# Approximate values from a learned model for real and hypothetical materials

ML-r²SCAN+rVV10 with HSE06 band edges predicts that the SrS(100)/SrMg$_{2}$Bi$_{2}$(0001) interface has a valence band offset E$_{v}$(SrS) − E$_{v}$(SrMg$_{2}$Bi$_{2}$) of -2.88 eV.